Estimates for ideal, clean interfaces

- VB(001) covered by Ni₃N(112̄1): ML-r2SCAN+rVV10 separation work 4.91 J m-2
- ZnO(112̄0) covered by HfIr₃(110): ML-r2SCAN+rVV10 (remark: this method failed a lab check: work of separation) separation work 2.9 J m-2
- TmTl(111) covered by NbC(100): ML-r2SCAN+rVV10 separation work 1.87 J m-2
- NaF(100) covered by TiIr₃(100): ML-r2SCAN+rVV10 (remark: this method failed a lab check: work of separation) separation work 0.5 J m-2
- Cu₂MgSiS₄(110) covered by Cu₂ZnSiS₄(110): ML-r2SCAN+rVV10 separation work 0.94 J m-2
- SiC(100) (F4̄3m) covered by RbBr(100): ML-r2SCAN+rVV10 separation work 0.51 J m-2
- Pm-3m CoGa(111) on P21/m Nb2Se3(10-1): ML-r2SCAN+rVV10 separation work 1.74 J m-2
- SrCuAs(0001) covered by Ni₃B(010): ML-r2SCAN+rVV10 (remark: this method failed a lab check: work of separation) separation work 2.1 J m-2
- In₂Si₂O₇(010) covered by Pd₂Si(101̄0): ML-r2SCAN+rVV10 (remark: this method failed a lab check: work of separation) separation work 2.01 J m-2
- Ag₂SO₄(001) covered by SrMg₂As₂(0001): ML-r2SCAN+rVV10 separation work 1.36 J m-2
- CuSbS₂(001) covered by WB(001): ML-r2SCAN+rVV10 (remark: this method failed a lab check: work of separation) separation work 1.47 J m-2
- Cmcm TiSi2(010) on P4/mmm K2PdCl4(001): ML-r2SCAN+rVV10 (remark: this method failed a lab check: work of separation) separation work 1.68 J m-2
- MnPd(001) covered by Zr₂Si(211): ML-r2SCAN+rVV10 separation work 3.46 J m-2
- HoS(100) covered by Nb(110): ML-r2SCAN+rVV10 separation work 2.22 J m-2
- AlB₂(101̄2) covered by Pt₂Si₃(0001): ML-r2SCAN+rVV10 separation work 2.56 J m-2
- Pm-3n Nb3Au(100) on P63/mmc Ti2InN(0001): ML-r2SCAN+rVV10 separation work 4.6 J m-2